Crystal	Space group	System	Functional	Remark	Result
YMg3Mn2In2Pd12	I-42m	-	ML-r2SCAN	-	electrical resistivity at 300 K 14.4 micro-ohm cm
LiClO4·H2O	C2/c	-	ML-r2SCAN	without LO-TO splitting	top zone-centre optical mode 3571 cm^-1
ZnCuRh2	C2/m	(10-1) surface plane	ML-r2SCAN	-	E_vac − EF 4.67 eV
La2Ga4O9	Pbam	(010) surface	an ML model of the study of adsorption in HSE06+D4 (starting from r2SCAN's structures)	-	ΔE_ads of H (HSE06-D4) 0.47 eV
Zr2TiNi2Pd2As4	Pm	-	ML-r2SCAN	-	shear elastic modulus 62 GPa
BiInY2	Immm	-	ML-r2SCAN+rVV10	-	ΔEf -0.73 eV atom⁻¹
IrNaO3	C2/m	-	ML-r2SCAN	-	directionally averaged lattice thermal conductivity κl at 300 K for a monoisotopic composition (Peierls–Boltzmann equation, r2SCAN) 9.3 W m-1 K-1
NaWO2(BO3)	Pbcm	-	ML-r2SCAN	-	electronic dielectric constant 3.54
CuGaS2(110) [I-42d] covered by As2Te3(201) [C2/m]	-	-	ML-r2SCAN+rVV10	this method failed a lab check	separation work 0.29 J m-2
Ag2P	Fm-3m	-	ML-r2SCAN	-	electrical resistivity at 300 K 16.5 micro-ohm cm
Mg5La3	Cmcm	-	ML-r2SCAN, quasi-harmonic to first order	-	average linear CTE at 300 K (r2SCAN) 16.0 ppm/°C
Hg(PF6)Br	P1	-	ML-r2SCAN+rVV10	-	hole effective mass 6.1 m0
Ta7IrHf4Sr6Tl6O36	P3m1	-	ML-HSE06	-	estimated bandgap energy 2.59 eV
PtPr2	C2/m	(001) surface plane	ML-r2SCAN	-	E_vac − EF 2.74 eV
PbGe3	P-4m2	-	ML-r2SCAN+rVV10	-	bulk elastic modulus 55 GPa
La2AuCuSn4	Amm2	-	ML-r2SCAN	-	ΔEf -0.63 eV atom⁻¹
amorphous As39Ge3Se47S11	-	-	ML-HSE06	a learned potential made the glass	estimated bandgap energy with band tails omitted 2.26 eV
RbFeF3(110) [Pm-3m] contacted by Ta(110) [Im-3m]	-	-	ML-r2SCAN+rVV10 with HSE06 band edges	this method failed a lab check	electron Schottky barrier 2.14 eV
Ni3Al (trinickel aluminide)	Pm-3m	(110) surface plane	ML-PBEsol	-	E_vac − EF 4.46 eV
Ta(110)/Ga2O3(010) (β-gallia type)	-	-	ML-r2SCAN+rVV10 with HSE06 band edges	-	electron Schottky barrier 0.47 eV
AlAs0.1875Sb0.8125/Zn0.4375Cd0.0625Mg0.5Se on GaAs0.0625Sb0.9375(001)	-	-	ML-HSE06 + SOC	this method failed a lab check	conduction-band edge of the second layer above that of the first layer -0.52 eV
Cu3InSc28O48	P-4	-	ML-r2SCAN	-	electron effective mass 13.4 m0
La6GeTe4Pd3Au	C222	-	ML-r2SCAN	-	bulk elastic modulus 66 GPa
PdLi2	I4/mmm	Pd and Li on each other's sites, charge: 0	ML-r2SCAN	-	close anti-site pair energy 1.39 eV